All values below are estimates from a machine-learned model of what the named method would give, not calculations or measurements. Some random noise has been added.

System: substitutional Te on the O site paired with an extra Hf atom between lattice sites at nearest-neighbour distance in monoclinic HfO2 (remark: all defects neutral); functional: estimated HSE06; defect-defect binding energy: 0.4 eV.
The estimated HSE06 pairwise binding energy for the S interstitial in the first coordination shell of La substituting for Hf in polar orthorhombic HfO2 (remark: all defects neutral) is 1.9 eV.
Based on estimated HSE06, the defect-pair binding energy for SrTiO3 (I4/mcm) with the O_i defect sitting right next to Zn substituting for Ti (remark: all defects neutral) is estimated at 0.4 eV.
Question: For the nearest-neighbour pair of the Re-on-Zn substitution and C occupying one Se site in zinc-blende ZnSe, what is the pair dissociation energy (energy needed to split the neutral pair into isolated neutral defects) in estimated HSE06? Answer: about 3.7 eV.
System: Al on the Cu sublattice and interstitial F in adjacent positions in the cuprite Cu2O lattice; functional: estimated HSE06; neutral complex binding energy: 2.9 eV.
Within the estimated HSE06 approximation, the pair binding energy (neutral charge states, negative if unbound) for the nearest-neighbour configuration of the Te_F substitutional defect and Si occupying one F site in CaF2 (Fm-3m) takes the value 2.3 eV.
The association energy (energy released on pairing, with all species neutral) that estimated HSE06 assigns to Au at an interstitial site paired with substitutional Ta on the B site at nearest-neighbour distance in BAs (F-43m) is about 4.32 eV.
We report the estimated HSE06 defect-pair binding energy for the Pd_Si substitutional defect adjacent to one Mn atom in an interstitial position in zircon, ZrSiO4 (remark: all defects neutral) as 6.7 eV.
System: rutile GeO2 containing Br at a site normally held by O and Te substituting for O as nearest neighbours; functional: estimated HSE06; neutral complex binding energy: -0.10 eV.
In the case of the Ag_Si substitutional defect paired with the C monovacancy at nearest-neighbour distance in 4H-SiC, the binding energy (drop in energy from two distant neutral defects to one neutral pair) from estimated HSE06 is about 4.9 eV.
Our estimated HSE06 estimate of the pair binding strength (energy by which the neutral pair lies below its separate neutral constituents) for the Co-on-Si substitution and an interstitial Pd atom on neighbouring sites in 4H-SiC is about 4.75 eV.
Going by estimated HSE06, the pair binding strength (energy by which the neutral pair lies below its separate neutral constituents) for the 1NN complex of C at a site normally held by Te with one Hf atom in place of a host Te atom in monolayer MoTe2 should be about 0.92 eV.
The value we adopt for the estimated HSE06 complex binding energy (sum of the two neutral formation energies minus that of the neutral pair) of a complex of a single Hf vacancy and Na substituting for Zr at nearest-neighbour separation in HfZrO4 (Pc) is about -0.1 eV.
